Estimated by a model fitted to DFT

We ran ML-r2SCAN+rVV10 on I-4 Ni3P (110) on top of R3m KNO3 (11-20) (remark: this method failed a lab check: work of separation) and found that its work of separation is 0.63 J/m².
When P-6m2 MoC (11-20) on top of I4/m CsAgO (110) is calculated with ML-r2SCAN+rVV10 (remark: this method failed a lab check: work of separation), the work of separation is 1.11 J/m².
When Be (0001)/anatase-structured TiO2 (101) is calculated with ML-r2SCAN+rVV10 (remark: this method failed a lab check: a work of adhesion's change between two substrates), the work of separation is 0.9 J/m².
We ran ML-r2SCAN+rVV10 on Fm-3m ZrB12 (111) on top of Pm-3m TbHg (110) and found that its work of separation is 3.46 J/m².
We ran ML-r2SCAN+rVV10 on P63/mmc Hf3Al3C5 (0001) on top of F-43m GaN (111)A (remark: this method failed a lab check: work of separation) and found that its work of separation is 3.43 J/m².
When R-3m MgAl2Se4 (0001) on top of I4/mmm Bi2O2Se (101) is calculated with ML-r2SCAN+rVV10, the work of separation is 0.27 J/m².
When P4/mmm FePt (001) on top of Pnma ZrPtGe (001) is calculated with ML-r2SCAN+rVV10, the work of separation is 4.31 J/m².
We ran ML-r2SCAN+rVV10 on Pm-3m TiRe (111) on top of C2/m AlNbO4 (110) (remark: this method failed a lab check: work of separation) and found that its work of separation is 2.34 J/m².
When Cmcm TiSi2 (010) on top of Pm-3m Sc3InN (110) is calculated with ML-r2SCAN+rVV10, the work of separation is 2.58 J/m².
We ran ML-r2SCAN+rVV10 on I4/mmm Pt2Si (101) on top of Cmcm DyCl3 (021) (remark: this method failed a lab check: work of separation) and found that its work of separation is 0.58 J/m².
We ran ML-r2SCAN+rVV10 on Fm-3m Ni (110) on top of I4/mmm Ba2ZrO4 (110) (remark: this method failed a lab check: work of separation) and found that its work of separation is 1.41 J/m².
When Im-3m W(111) on P42/mnm IrO2(100) is calculated with ML-r2SCAN+rVV10, the work of separation is 4.36 J/m².
When I4/mmm Gd2BiO2 (001) on top of P-6m2 ZrTe (10-10) is calculated with ML-r2SCAN+rVV10, the work of separation is 2.06 J/m².
We ran ML-r2SCAN+rVV10 on P4/nmm BaHI(001) on R-3m ScAlCO(01-12) and found that its work of separation is 0.26 J/m².
We ran ML-r2SCAN+rVV10 on I-42d AgAlTe2 (110) on top of Fm-3m LiCl (100) and found that its work of separation is 0.18 J/m².
We ran ML-r2SCAN+rVV10 on F-43m AlSb (110) on top of I41/amd HfSiO4 (100) and found that its work of separation is 1.05 J/m².
When P63/mmc V2AlC (0001) on top of Pm-3m SrZrO3 (100) is calculated with ML-r2SCAN+rVV10 (remark: this method failed a lab check: work of separation), the work of separation is 2 J/m².
We ran ML-r2SCAN+rVV10 on Pnma LaAsTe(001) on I4/mmm Ba2HfS4(110) and found that its work of separation is 0.76 J/m².
We ran ML-r2SCAN+rVV10 on CuAu (101)/LaGaO3 (120) (remark: this method failed a lab check: a work of adhesion's change between two substrates) and found that its work of separation is 0.94 J/m².
We ran ML-r2SCAN+rVV10 on Pnnm InS (100) on top of P4/nmm SmSF (001) and found that its work of separation is 0.36 J/m².
We ran ML-r2SCAN+rVV10 on Fm-3m HfN (100) on top of R-3m As (0001) and found that its work of separation is 1.31 J/m².
We ran ML-r2SCAN+rVV10 on Zn (0001)/SnO (001) (remark: this method failed a lab check: a work of adhesion's change between two substrates) and found that its work of separation is 0.41 J/m².
When Pnma Ni2Si(001) on F-43m ScNiBi(110) is calculated with ML-r2SCAN+rVV10 (remark: this method failed a lab check: work of separation), the work of separation is 2.71 J/m².
When Pbca HfO2 (010) on top of R-3 CaSnO3 (01-12) is calculated with ML-r2SCAN+rVV10, the work of separation is 1.8 J/m².
We ran ML-r2SCAN+rVV10 on P6/mmm LaZn5 (10-10) on top of P63/mmc Hf (0001) and found that its work of separation is 3.11 J/m².
When Tl(0001) on LaGaO3(010) (orthorhombic perovskite structure) is calculated with ML-r2SCAN+rVV10 (remark: this method failed a lab check: a work of adhesion's change between two substrates), the work of separation is 1.33 J/m².
We ran ML-r2SCAN+rVV10 on Pm-3m NbIr3 (110) on top of P4/mmm FePt (001) and found that its work of separation is 5.43 J/m².
When C2/m Ni3Sn4(100) on I-42d MgGeP2(001) is calculated with ML-r2SCAN+rVV10 (remark: this method failed a lab check: work of separation), the work of separation is 2 J/m².
We ran ML-r2SCAN+rVV10 on I4/mmm Pt2Si (100) on top of R-3m Ba3As2O8 (0001) (remark: this method failed a lab check: work of separation) and found that its work of separation is 0.45 J/m².
When Pnma NiGe (011) on top of I4/mmm TiAl3 (112) is calculated with ML-r2SCAN+rVV10, the work of separation is 2.51 J/m².
When Pm-3m ThRh3(111) on P312 SrGeTeO6(0001) is calculated with ML-r2SCAN+rVV10 (remark: this method failed a lab check: work of separation), the work of separation is 0.91 J/m².
We ran ML-r2SCAN+rVV10 on P6/mmm ZrB2 (10-11) on top of R-3m RbSmSe2 (10-14) (remark: this method failed a lab check: work of separation) and found that its work of separation is 1.19 J/m².